Estimated by a model fitted to DFT

* Cr(110) on Zr-ended CaZrO3(010) (orthorhombic perovskite structure): ML-predicted r2SCAN+rVV10 (remark: this method failed a lab check: a work of adhesion's change between two substrates) work of separation 1.91 J/m²
* Fm-3m NaCl(100) on R-3m Sr3P2O8(0001): ML-predicted r2SCAN+rVV10 work of separation 0.4 J/m²
* LaScO₃(001) with a KZnF₃(110) overlayer: ML-predicted r2SCAN+rVV10 work of separation 2.19 J/m²
* Bi₂OS₂(001) with a Nb₂GaC(0001) overlayer: ML-predicted r2SCAN+rVV10 (remark: this method failed a lab check: work of separation) work of separation 3.23 J/m²